ML-r²SCAN predicts that KCaAl2In2Ag12 (C2/m) has an ε$_{2}$^inter(1 eV) of 42.
ML-r²SCAN gives Au$_{4}$ScYZn$_{2}$ (P4/mbm) a bare intraband plasma frequency ħω_p of 6.1 eV.
ML-r²SCAN gives ordered Mg$_{1.5}$Zn$_{0.5}$In (P4/mmm) a Drude plasma energy (maximum over directions) of 9.2 eV.
ML-r²SCAN predicts that Au$_{4}$CuO$_{4}$ (I4/mmm) has an ε$_{2}$^inter(0.75 eV) of 8.
ML-r²SCAN predicts that Mo$_{4}$Rh$_{2}$Si$_{5}$ (C2/m) has a Debye temp. of 525 K.
ML-r²SCAN predicts that MnPt$_{2}$Zn$_{8}$ (Immm) has a reflectivity at 550 nm of 59 %.
ML-r2SCAN+U shifted to the HSE06 gap predicts that Na4Cr2B2O9 (I4) has an ideal solar conversion efficiency of a 0.5 micron thick PV cell without phonon-assisted absorption of 10 %.
ML-r2SCAN+rVV10 predicts that F$_{9}$Mg$_{3}$Na$_{2}$Rb (C2/c) has an elastic modulus c$_{66}$ of 41 GPa.